Estimates, from a fitted model

Columns: ML-estimated atomic volume [Å³]; ML-estimated enthalpy of formation [eV/atom]
H6C10Br3NOF3 (P-1, #2) is 13.40, -0.32
LiNb3(AlO3)4 is 10.11, -3.1
HgH12O4S2N2 is 10.06, -0.59
K2GaIrBrO4 is 18.55, -1.7
Na3As11 is 25.8, -0.20
BeSe0.96Te0.04 is 17.40, -0.9
Ni3Te16V4 is 24.7, -0.30
Rb3Cs6Mn4H17 is 21.6, -0.26
KLaFeGe6N6 (P-31c, #163) is 16.05, -0.33
Si2Bi2P4WO20 is 13.21, -2.4
Ni3Ba2S2 is 21.2, -1.1
Mn2PIO4 is 15.85, -2.1
Hf3Si4Ni4 is 13.96, -0.8
KMnH2CSO6 is 12.06, -1.6
Na2TiSi3O9 is 12.06, -3.0
CuIn2AsS2 is 23.3, -0.49
Yb2Te4O11 is 14.99, -2.0
CoCu3Si6N6 is 11.80, -0.51
SrLiBi (Pnma, #62) is 28.7, -0.9
KHfCu0.75In0.25F7 is 14.13, -3.3
BaAg24Te21Ge4 is 26.9, -0.21
Cs3Cr5H18 is 13.69, -0.08
Si2AsH8SeO3 is 13.21, -0.79
HgH10B4S2 is 11.76, -0.13